| Compound | Space group | System | Functional | Result |
|---|---|---|---|---|
| Ti₄NbC₃N₂ | R3m | - | ML-r²SCAN | plasma frequency 5.07 eV |
| CaFe₂As₂ | P3̄m1 | neutral iron vacancy, Fe-rich conditions | ML-r²SCAN | formation energy 0.31 eV |